(010)-oriented ThZr₂ScAl₂Rh₂ surface [#63] by an ML model of the study of adsorption in HSE06 (starting from r2SCAN's structures) → adsorption energy of COOH by HSE06 -2.4 eV